{"compound": "hexagonal Ho(101̄1) on scheelite-type ZrGeO₄(001)", "method": "ML-r2SCAN+rVV10 with HSE06 band edges", "remark": "this method failed a lab check; 4f levels left out", "electron barrier [eV]": 0.91}
{"compound": "amorphous 90.7SiO₂-9.3In₂O₃ (mol%)", "method": "ML-r²SCAN", "remark": "a learned potential made the glass", "estimated gap with tail states [eV]": 4.03}